Estimates, from a fitted model

# ML-estimated thermal expansion coefficient [10⁻⁶/K]; ML-estimated shear modulus [gigapascals]; ML-estimated formation enthalpy [eV/at.]; ML-estimated melting temperature [K]
INd3O4: 13.4, 35.2, -3.46, 2202
AgAs4: 12.2, 24.8, 0.03, 823
Pt0.06Os0.94: 5.2, 256, 0.00, 3093
Ge0.8Ta0.2N2: 7.0, 82, -0.13, 1481
FeI3 (No. 12): 28.8, 7.6, -0.30, 611
Au3N: 11.8, 28.3, 0.48, 1031
TeCr2S6 (No. 136): 11.8, 29.5, -0.53, 1078
Mn3GeC2: 12.6, 92, -0.10, 1575
Sc2Al2GeP: 12.7, 61, -0.86, 1608
CsK2YP2O8: 19.9, 28.9, -2.94, 1549
NiTlTe: 19.0, 18.1, -0.20, 940
LiSmSi: 13.0, 47.6, -0.62, 1570
MnTlTe2: 16.5, 13.7, -0.39, 980
NbHfInC: 8.3, 91, -0.65, 2272
CsGd(WO4)2: 12.1, 34.6, -2.69, 1521
Cu0.8Al0.2 (No. 194): 16.0, 50, -0.14, 1214
Au24P136: 8.8, 31.8, -0.07, 980
Ba3Al2Ge3 (No. 62): 15.0, 23.1, -0.58, 1306
Ti2AlH: 10.6, 69, -0.43, 1527
Lu1.95Yb0.05O3: 7.8, 74, -3.92, 2707
LuCrWO6: 6.7, 92, -2.76, 2115
FeGd3S6: 11.2, 32.4, -1.91, 1708
CuPd2: 13.3, 47.2, -0.08, 1484
Hf0.4Yb0.6B2: 7.2, 145, -0.81, 2735
Ba4P2O9: 15.4, 32.2, -3.24, 1892
ScAlCl0.24O2.76 (No. 62): 8.0, 90, -3.61, 2092
TmV2BrO9: 13.1, 28.0, -2.11, 1025
Bi3FeS2O12: 9.4, 32.6, -1.52, 1062
RbNd2H2ClO5: 18.5, 24.8, -2.45, 1225
Co7Sr3Sc2: 16.2, 22.9, -0.10, 1145
Pb4Au (No. 41): 24.6, 10.3, -0.02, 569
Sr4ErB3O10: 9.7, 41.0, -3.25, 1804